Estimated by a model fitted to DFT

rutile GeO<sub>2</sub> [No. 136], Lu interstitial migration, 3+ charge state / surrogate DFT (r2SCAN) / migration barrier: 1.67 eV
C [Fd-3m], Zn migration by the interstitial mechanism, diamond-cubic, charge +2 / estimated hybrid DFT (HSE06) / migration barrier: 1.34 eV
AlAs [F-43m], Ar migration by the interstitial mechanism, zinc-blende, charge 0 / estimated DFT (r2SCAN) / migration barrier: 1.13 eV
SiC [F-43m], Sn migration by the interstitial mechanism, 3C, charge 0 / surrogate DFT (r2SCAN) / migration barrier: 2.24 eV
Al2O3 [C2/m], P migration by the vacancy mechanism, θ-phase, on O's site, paired with a vacancy of O, charge -1 / ML-predicted DFT (r2SCAN) / migration barrier: 4.38 eV
wurtzite AlN [No. 186], Ta interstitial migration, 3+ charge state / ML-predicted DFT (r2SCAN) / migration barrier: 1.75 eV
monoclinic HfO<sub>2</sub> [No. 14], N interstitial migration, 3- charge state / estimated hybrid DFT (HSE06) / migration barrier: 2.06 eV
ZnO [P63mc], Br migration by the vacancy mechanism, wurtzite, on O's site, paired with a vacancy of O, charge +3 / ML-DFT (r2SCAN) / migration barrier: 1.73 eV
zircon-type HfSiO<sub>4</sub> [No. 141], I interstitial migration, 3+ charge state / ML-estimated hybrid DFT (HSE06) / migration barrier: 1.32 eV
HfZrO4 [Pc], Ag migration by the interstitial mechanism, ordered ferroelectric, charge 0 / ML-hybrid DFT (HSE06) / migration barrier: 1.4 eV
bixbyite Y<sub>2</sub>O<sub>3</sub> [No. 206], Bi interstitial migration, 3+ charge state / ML-estimated hybrid DFT (HSE06) / migration barrier: 1.69 eV
WS2 [P63/mmc], Cr migration by the interstitial mechanism, bulk 2H, charge 0 / surrogate DFT (r2SCAN) / migration barrier: 1.09 eV
fluorite-type CaF<sub>2</sub> [No. 225], diffusion of F-site As via F vacancies, 1- charge state / ML-estimated DFT (r2SCAN) / migration barrier: 2.14 eV
ordered zinc blende InGaAs<sub>2</sub> [No. 115], Ru interstitial migration, 2+ charge state / surrogate DFT (r2SCAN) / migration barrier: 0.86 eV
wurtzite GaN [No. 186], Re interstitial migration, 3+ charge state / surrogate hybrid DFT (HSE06) / migration barrier: 1.54 eV
rutile TiO<sub>2</sub> [No. 136], Ta interstitial migration, 2+ charge state / ML-estimated DFT (r2SCAN) / migration barrier: 1.83 eV